Surrogate-model predictions

cadmium telluride (111)B (F-43m) on a Hf2N2S(0001) (P-3m1) substrate by estimated r²SCAN+rVV10 => work per unit area to separate the interface into two free surfaces 0.5 J/m²
hafnium(0001) (P6_3/mmc) on a zinc monoantimonide (010) (Pbca) substrate by estimated r²SCAN+rVV10 (remark: this method failed a lab check: work of separation) => work per unit area to separate the interface into two free surfaces 2.4 J/m²
palladium(110) (Fm-3m) on a silicon(110) (Fd-3m) substrate by estimated r²SCAN+rVV10 (remark: this method failed a lab check: work of separation) => work per unit area to separate the interface into two free surfaces 4.8 J/m²
HfW2(111) (Fd-3m) on an argon(111) (Fm-3m) substrate by estimated r²SCAN+rVV10 (remark: this method failed a lab check: work of separation) => work per unit area to separate the interface into two free surfaces 0.2 J/m²